Values estimated by a neural network for real and hypothetical materials:

At the ML-r²SCAN+rVV10 level, the strontium barium zinc antimonide SrBaZnSb2 [Cmc21, no. 36] (at T = 300 K) shows a phonon thermal conductivity of the isotopically pure crystal of 1.29 W/m·K.
According to ML-r²SCAN with HSE06's shift, glassy aluminum boron silicon oxynitride (B/(Al+B+Si) = 0.31, Si/(Al+B+Si) = 0.08, N/(N+O) = 0.39) (remark: a learned potential made the glass; this method failed a lab check) has a predicted Tauc gap of 5.07 eV.
At the ML-DFT (r2SCAN) level, NbVZnGa5 [I4/mmm] shows a K_0 of 128 GPa.
At the ML-r²SCAN+rVV10 with HSE06 band edges level, Pm-3m ErMg(100) on P-4m2 HgCdTe2(001) [zincblende (100)], fit 2 (remark: this method failed a lab check; 4f levels left out) shows an n-type SBH of -0.35 eV.
According to ML-DFT (r2SCAN), BaMg6Nb5AlCu2 [Pmmn, no. 59] has a ΔE_f of -0.03 eV/atom.
At the ML-r²SCAN with hybrid band edges level, the a-Pr0.8Sc0.2O1.5–1L-WSe2 interface (remark: a learned potential made the glass; this method failed a lab check; 4f levels left out) shows a band offset CBM(insulator) − CBM(semiconductor) of 2.92 eV.
According to ML-hybrid DFT (HSE06), Ca2NF [R-3m, no. 166] has a high-frequency dielectric constant of 3.84.
According to ML-r²SCAN+rVV10, the tantalum tungsten telluride Ta2WTe [P4/nmm, no. 129] has a shear modulus of 42.1 GPa.
At the ML-GW (G0W0 from r²SCAN) level, BaNb2O6 [C2/m] shows a predicted E_gap of 5.71 eV.
At the ML-DD-RSH-CAM level, tellurium incorporated on the phosphorus sublattice (Te_P) in beryllium zinc phosphide Be5Zn7P8 [P-4m2, no. 115] (remark: further charges may be stable) shows a transition level ε(0/+) measured from the VBM of 1.47 eV.
According to ML-r²SCAN+rVV10, glassy Sn0.66Ga0.22Hf0.12O1.89 (remark: a learned potential made the glass) has a formation energy E_f of -2.02 eV/atom.
At the ML-DFT (r2SCAN) level, the Zr-Rh-Ir compound Zr6Rh5Ir [Immm, no. 71] shows a plasma energy of 5.17 eV.
According to ML-DFT (r2SCAN), amorphous Sb53Sr47 oxide (remark: a learned potential made the glass) has a predicted bandgap with tail states of 2.97 eV.
According to ML-DFT (r2SCAN), the zinc beryllium oxide Zn3Be2O5 [C2, no. 5] has a predicted E_gap of 2.69 eV.
At the ML-DFT (r2SCAN) level, Sn as a dilute alloying solute in La [P63/mmc, no. 194] shows a solution energy relative to the elemental solute of -1.78 eV.
According to ML-DFT (r2SCAN), the gadolinium scandium ruthenium oxide Gd17Sc6RuO36 [Imm2, no. 44] has a predicted E_gap of 1.31 eV.
According to ML-hybrid DFT (HSE06), the lithium palladium nitride Li2PdN2 [P-3m1, no. 164] has a static dielectric constant κ of 18.5.
According to ML-DFT (r2SCAN), the calcium beryllium arsenide CaBe2As2 [P-3m1, no. 164] (remark: without LO-TO splitting) has a highest phonon wavenumber at q = 0 (without LO–TO splitting) of 477 cm⁻¹.
According to ML-DFT (r2SCAN), the Hf-Cr-Mn compound HfCrMn [Imma, no. 74] has a plasma energy of 2.95 eV.
According to ML-r²SCAN+rVV10, the tantalum dioxide (100)/AgScO2(01-12) interface (remark: this method failed a lab check) has an ideal work of separation (W_sep) of 1.56 J m-2.
According to ML-r²SCAN+rVV10, the ditellurium pentoxide (10-1)/magnesium antimonide (01-11) interface, fit 4 (remark: this method failed a lab check) has an ideal work of separation (W_sep) of 1.97 J m-2.
According to ML-HSE06 + spin-orbit coupling, the silicon/GaP1−xSbx (x = 0.3125) heterojunction grown on Si(110) (remark: this method failed a lab check) has a band offset CBM(second layer) − CBM(first layer) of 0.18 eV.
At the ML-r²SCAN+rVV10 level, HoMnPS [P21/c] shows a K_0 of 80 GPa.
According to ML-r²SCAN with HSE06 band edges, sulfur incorporated on the fluorine sublattice (S_F) in barium strontium fluoride BaSr2F6 [I4/mmm, no. 139] (remark: further charges may be stable) has a transition level ε(0/+) measured from the VBM of 3.58 eV.
According to ML-r²SCAN+rVV10 with HSE06 band edges, Sb on Se's site in Be3As6Se10S2 [Cm] (in the growth that favours it most) (remark: further charges may be stable) has a formation energy for E_F in the middle of the band gap of 1.31 eV.
According to ML-r²SCAN+rVV10, the Bi2OS2(001)/bismuth selenide (0001) interface (remark: this method failed a lab check) has an ideal work of separation (W_sep) of 0.33 J m-2.
According to ML-r²SCAN+rVV10, the (As_Cu + Cu_As) defect complex in CuSi2BAs4 [I-4, no. 82] (charge: 0) has a site-exchange energy for two neighboring atoms of 2.57 eV.
According to ML-r²SCAN+rVV10, glassy Zr0.66Si0.24La0.1O1.95 (remark: a learned potential made the glass) has a density ρ of 4.87 g/cc.
According to ML-r²SCAN+rVV10, Fm-3m Rb2S(110) on I4/mmm TiAl3(112) (remark: this method failed a lab check) has an ideal work of separation (W_sep) of 0.76 J m-2.
According to ML-DFT (r2SCAN), glassy Hf0.58Ta0.42O2.21 (remark: a learned potential made the glass) has an ε_s of 18.8.
According to ML-DFT (r2SCAN), NaLiPdRhC6 [P-1, no. 2] has a plasma energy of 3.08 eV.
According to ML-hybrid DFT (HSE06), Sr4SiSbPt [Cmcm] has a predicted E_gap of 0.00 eV.